Calculated results with some random noise added

We ran approximate HSE06 on Al at a site normally held by Hf and a vacant O site side by side in monoclinic HfO2 and found that its -1/-2 level, VBM-referenced is 5.59 eV.
We ran approximate HSE06 on P on Si's site next to interstitial F in α-quartz SiO2 (P3221) (remark: P_Si–F_i(0) is lower with its parts further apart; F_i can rearrange into a lower defect) and found that its neutral-state association energy is 5.16 eV.
We ran approximate HSE06 on F on O's site next to N on O's site in alpha-Al2O3 and found that its transition level above valence band (+2/+1) is 0.55 eV.
We ran approximate HSE06 on Be on Ga's site next to Zr on Ga's site in monoclinic Ga2O3 and found that its binding energy (positive if they attract) (between neutral defects) is 3.3 eV.
When a Si vacancy next to an extra, interstitial F atom in 4H-SiC is calculated with approximate HSE06 (remark: v_Si–F_i can rearrange into a lower defect; v_Si can rearrange into a lower defect), the binding energy of the complex formed via v_Si(-2) + F_i(-1) → v_Si–F_i(-3) is 1.87 eV.